BaSCl [Immm] by ML-r2SCAN+rVV10 shifted to the HSE06 gap -> refractive index at 589 nm 1.90
C<sub>16</sub>H<sub>13</sub>Cl<sub>2</sub>NO [P2<sub>1</sub>/m] by ML-r2SCAN+rVV10 shifted to the HSE06 gap -> refractive index at 589 nm 1.94